Machine-learning estimates, not calculations

4H-SiC, Hf_C-Si_C pair by ML-predicted HSE06 => binding energy with pair and constituents neutral 0.07 eV
fluorite CaF2, complex of substitutional Hf on the Ca sublattice and Hf on the Ca site by ML-estimated HSE06 => energy released by the reaction Hf_Ca(0) + Hf_Ca(+1) → Hf_Ca–Hf_Ca(+1) 0.75 eV
wurtzite AlN, Li_Al-Mn_Al complex by ML-HSE06 => complex binding energy for total charge -1 0.96 eV
alpha-GaN, Be interstitial next to a Li_i interstitial by estimated HSE06 => binding energy (positive if they attract) (Be_i(+2) + Li_i(+1) → Be_i–Li_i(+3)) -0.76 eV
β-Si3N4, Zn substituting for Si paired with a single Cd atom replacing Si at nearest-neighbour distance by ML-estimated HSE06 => binding energy (positive if they attract) (Fermi level at mid-gap) -1.93 eV
α-quartz SiO2, interstitial Cu and substitutional Ag on the Si site on neighbouring sites by ML-HSE06 => stabilization energy of the pair in Ag_Si(0) + Cu_i(+1) → Ag_Si–Cu_i(+1) 3.1 eV
monoclinic HfO2 (P21/c), Sn atom occupying a Hf site beside an As_O substitution by ML-HSE06 => binding energy (positive if they attract) (between neutral defects) 0.63 eV
Hf0.5Zr0.5O2 in hafnia's polar orthorhombic form, with Hf and Zr in alternate (001) planes, complex of Mn at a Zr site and a Sr_Hf substitution by ML-predicted HSE06 => fixed-charge binding energy (q = -4) -0.44 eV